All values below are estimates from a machine-learned model of what the named method would give, not calculations or measurements. Some random noise has been added.

Property: binding energy of the complex (neutral defects, isolated defects minus complex); system: fluorine substituting for arsenic paired with chlorine substituting for arsenic in cubic BAs; ML-predicted DFT-HSE06 value: 1.38 eV.
Going by ML-predicted DFT-HSE06, the complex binding energy for neutral pair from neutral constituents (positive means attraction) for a complex of an Al interstitial and a Hf interstitial in α-Ge should be 1.40 eV.
Method: ML-predicted DFT-HSE06; property: pairing energy (neutral defects, positive if bound); structure: a Cd atom occupying a B lattice site complexed with the O interstitial (Cd<sub>B</sub>–O<sub>i</sub>) in cubic boron monoarsenide (F-43m, cubic); value: 0.61 eV.
According to ML-predicted DFT-HSE06, the binding energy (positive if they attract) (between neutral defects) for the antimony–tin complex (SbO–SnZn) in wurtzite ZnO equals 1.62 eV.
Next is the Mo(110)/Y2O3(110) junction incorporating 0.83 ML of H (remark: not checked against measurements), where ML-predicted DFT-r2SCAN puts the relaxed film-substrate work of separation at about 0.37 J m-2.
Based on ML-predicted DFT-HSE06, the binding energy (positive if they attract) (between neutral defects) for the Mn_i–F_Si center in zincblende SiGe (ordered alloy) is estimated at about 2.54 eV.
ML-predicted DFT-HSE06 predicts the binding energy (drop in energy from two distant neutral defects to one neutral pair) for P substituting for S and one Ta atom adsorbed on the sheet in adjacent positions in the ML MoS2 lattice to be about 0.76 eV.
Based on ML-predicted DFT-HSE06, the total association energy (energy released when the vacancy and all dopants come together, all species neutral) for a vacancy with one Se and two Zn on neighbouring lattice sites in germanium (Ge) is estimated at about 4.4 eV.
